Neural-network predictions for materials that may not exist.

[ML-r2SCAN with HSE06 band edges] monoclinic NaAlSi2O6 (C2/c), Si_Al, growth conditions giving the lowest defect formation energy (remark: further charges may be stable): formation energy with Fermi level in mid gap = 0.82 eV
[ML-r2SCAN+rVV10 with HSE06 band edges] 1L ZrSe2/ZrC(100) (remark: this method failed a lab check): electron barrier = 0.20 eV
[ML-r2SCAN+U+rVV10] monoclinic BiFeTiO5 (C2/c): estimated band gap = 2.38 eV
[ML-r²SCAN] orthorhombic VWMn2Si8 (Pmmm): energy of formation = -0.28 eV per atom
[ML-r²SCAN] B14Fe66Nb10Sr10 glass (remark: a learned potential made the glass): formation energy = 0.14 eV/atom
[ML-r2SCAN+U] InMoO3 (P-1), (001) surface: ionization potential = 4.77 eV
[ML-r2SCAN+rVV10] tetragonal AgAu2SiCu4 (I-42m): plasma frequency = 5.86 eV
[ML-r2SCAN+rVV10 with HSE06 band edges] Fm-3m CaO(100) on Fd-3m C(100): valence offset (film less substrate) = -0.09 eV